According to ML-r2SCAN+rVV10, ordered Cs₀.₅K₀.₅MgHF₂ (space group No. 139) has a hole effective mass of 2.02 mₑ. At the ML-r2SCAN+rVV10 level, the (041) face of Bi₃ScSe₆ (space group No. 36) shows an ionization potential (IP) of 5.48 eV.